Surrogate-model predictions

At the surrogate r²SCAN+rVV10 level, silicon ditelluride (10-10) [P-3m1] on a RbLuSe2 (10-14) [R-3m] substrate (remark: this method failed a lab check: work of separation) shows a W_sep of 0.33 J m⁻².

At the surrogate r²SCAN+rVV10 level, thallium chloride (110) [Pm-3m] on an AgLaOS (001) [P4/nmm] substrate shows a W_sep of 0.83 J m⁻².

According to surrogate r²SCAN+rVV10, lutetium monosulfide (100) [Fm-3m] on an indium (101) [I4/mmm] substrate has a W_sep of 1.12 J m⁻².

At the surrogate r²SCAN+rVV10 level, bismuth (0001) [R-3m] on a TiW (100) [Fd-3m] [bcc (100)] substrate shows a W_sep of 2.13 J m⁻².

At the surrogate r²SCAN+rVV10 level, zinc telluride (110) [F-43m] on a lithium chloride (100) [Fm-3m] substrate shows a W_sep of 0.19 J m⁻².

At the surrogate r²SCAN+rVV10 level, titanium diboride (0001) [P6/mmm] on a chromium germanium telluride (0001) [R-3] substrate (remark: this method failed a lab check: work of separation) shows a W_sep of 2.45 J m⁻².

At the surrogate r²SCAN+rVV10 level, Fm-3m Au(110) on P-3m1 Ta2C(0001) shows a W_sep of 3.92 J m⁻².

According to surrogate r²SCAN+rVV10, Fm-3m ScSe(100) on Pnnm CrB4(101) has a W_sep of 2.05 J m⁻².